Surrogate-model predictions

According to ML-estimated HSE06, a nearest-neighbor pair of sodium on the indium site and substitutional silver on the gallium sublattice in InGaZnO4 in P2/m (an ordered alloy) has a binding energy (attraction positive) for Ag_Ga(0) + Na_In(0) → Ag_Ga–Na_In(0) of 0.76 eV. At the estimated HSE06 level, Al on Zr's site next to interstitial Fe in monoclinic ZrO2 shows a binding energy at E_F = the conduction band's bottom of 0.38 eV. At the ML-HSE06 level, substitutional Lu on the Hf site immediately neighbouring Sn on the Hf sublattice in HfO2 in Pca21 (remark: shallow levels aren't counted) shows a 0/-1 ionization level above the VBM of 0.65 eV. At the ML-predicted HSE06 level, Mg in place of one Sr atom paired with Sc in place of one Ti atom in tetragonal SrTiO3 in I4/mcm shows an energy released by the reaction Mg_Sr(0) + Sc_Ti(-1) → Mg_Sr–Sc_Ti(-1) of -0.05 eV. At the ML-estimated HSE06 level, vanadium in an interstitial position neighboring a C dopant on an O site in hexagonal La2O3 in P-3m1 (remark: shallow levels aren't counted) shows a (+/0) level relative to the valence band maximum of 3.54 eV. At the surrogate HSE06 level, F at a Te site paired with F on the Te site in sphalerite-type CdTe shows a complex binding energy with E_F at the valence band's top of 0.23 eV. According to ML-HSE06, a complex of substitutional N on the O site and the Sr-on-Zn substitution at nearest-neighbour separation in wurtzite ZnO (remark: shallow levels aren't counted) has a +4/+3 ionization level above the VBM of 0.05 eV. According to estimated HSE06, P_Ga bound to a nearest-neighbour Ga vacancy carrying total charge -1 in β-Ga2O3 has a migration enthalpy of 3.67 eV.